A fitted model's guesses:

Rb4HgPb2Cl4O3 in C2/m by ML-r2SCAN+rVV10 → vib. free energy (100 K) 18 meV atom⁻¹
AlCuS₂ in R3m, #160 by ML-r²SCAN → vib. free energy (100 K) 42 meV atom⁻¹
SrZnVF6 in P312 by ML-r2SCAN+U → vib. free energy (100 K) 43 meV atom⁻¹
MnMgCa₃O₆ in R3̄c, #167 by ML-r2SCAN+U → vib. free energy (100 K) 64 meV atom⁻¹